These calculated values have been blurred a little, so none is exact.

Here the hole barrier from the bottom layer into the top layer for a LaOBr/WTeS heterobilayer (remark: this method failed a lab check: barrier for holes) is given by approximate r2SCAN+rVV10 with HSE06 band edges as 1.7 eV.
This section concerns a LaOCl/arsenene heterobilayer (remark: this method failed a lab check: barrier for holes), whose hole barrier from the bottom layer into the top layer in approximate r2SCAN+rVV10 with HSE06 band edges is about 2.08 eV.
If you need the hole barrier from the bottom layer into the top layer for a ZrNCl/BiClTe heterobilayer (remark: this method failed a lab check: barrier for holes), approximate r2SCAN+rVV10 with HSE06 band edges gives 1.35 eV.
Within approximate r2SCAN+rVV10 with HSE06 band edges, the hole barrier from the bottom layer into the top layer for an YOBr/MoSi₂N₄ heterobilayer (remark: this method failed a lab check: barrier for holes) comes to about 2.52 eV.
Next is a BiITe/SnSe₂ heterobilayer (remark: this method failed a lab check: barrier for holes), where approximate r2SCAN+rVV10 with HSE06 band edges puts the hole barrier from the bottom layer into the top layer at -1.46 eV.
Next is a Mo₀.₇₅W₀.₂₅S₂/MoTeSe heterobilayer (remark: this method failed a lab check: barrier for holes), where approximate r2SCAN+rVV10 with HSE06 band edges puts the hole barrier from the bottom layer into the top layer at 0.28 eV.
Within approximate r2SCAN+rVV10 with HSE06 band edges, the hole barrier from the bottom layer into the top layer for a GaS/WTe₂ heterobilayer (remark: this method failed a lab check: barrier for holes) comes to 2.0 eV.
For a HfSe₂/PtS₂ heterobilayer (remark: this method failed a lab check: barrier for holes), we find the approximate r2SCAN+rVV10 with HSE06 band edges hole barrier from the bottom layer into the top layer to be -1.22 eV.
Within the approximate r2SCAN+rVV10 with HSE06 band edges approximation, the hole barrier from the bottom layer into the top layer for a GeBi₂Te₄/In2Se3-tet heterobilayer (remark: this method failed a lab check: barrier for holes) takes the value -0.52 eV.
At the approximate r2SCAN+rVV10 with HSE06 band edges level, the hole barrier from the bottom layer into the top layer for CaFI on WSe2 (remark: this method failed a lab check: barrier for holes) is 1.2 eV.
